Machine-learning estimates, not calculations

## BN (P6₃/mmc, #194), K hopping between interstitial positions, hexagonal, q = +1
ML-r2SCAN meta-GGA results
migration barrier: 0.28 eV

## Si₃N₄ (P6₃/m, #176), C hopping between interstitial positions, β-phase, q = 0
ML-r2SCAN meta-GGA results
migration barrier: 1.11 eV

## GaP, Y incorporated on the Ga sublattice next to Be incorporated on the Ga sublattice
ML-HSE06 hybrid DFT results
binding energy (positive if they attract) (Fermi level at the conduction band's bottom): 0.15 eV

## sapphire (Al₂O₃), Mg incorporated on the Al sublattice next to Ag incorporated on the Al sublattice
ML-estimated HSE06 hybrid DFT results
binding energy (positive if they attract) (Ag_Al(0) + Mg_Al(-1) → Ag_Al–Mg_Al(-1)): 0.36 eV

## 4H-SiC, Sr incorporated on the C sublattice next to Cr incorporated on the Si sublattice
ML-estimated HSE06 hybrid DFT results
remark: shallow levels aren't counted
transition level above valence band (+3/+2): 0.35 eV

## GaN, Fe interstitial next to Ba incorporated on the Ga sublattice
ML-HSE06 hybrid DFT results
remark: shallow levels aren't counted
transition level above valence band (+1/0): 1.5 eV

## ZrO₂ (P4₂/nmc, #137), Pd hopping between interstitial positions, tetragonal, q = +1
ML-estimated r2SCAN meta-GGA results
migration barrier: 1.28 eV

## Y2O3 (Ia-3), Si migration by the interstitial mechanism, bixbyite, charge +2
ML-r2SCAN meta-GGA results
migration barrier: 1.84 eV

## HfO₂ (Pca2₁, #29), Mn interstitial next to Zr incorporated on the Hf sublattice
ML-HSE06 hybrid DFT results
remark: shallow levels aren't counted
transition level above valence band (+1/0): 3.65 eV

## AlN, Zr incorporated on the Al sublattice next to I incorporated on the N sublattice
ML-predicted HSE06 hybrid DFT results
binding energy (positive if they attract) (I_N(+1) + Zr_Al(+1) → I_N–Zr_Al(+2)): 0.39 eV

## GeO₂ (P4₂/mnm, #136), Mo hopping between interstitial positions, rutile, q = +4
ML-estimated HSE06 hybrid DFT results
migration barrier: 1.91 eV

## GaAs, W incorporated on the Ga sublattice next to Ag incorporated on the Ga sublattice
estimated HSE06 hybrid DFT results
remark: shallow levels aren't counted
transition level above valence band (0/-1): 0.83 eV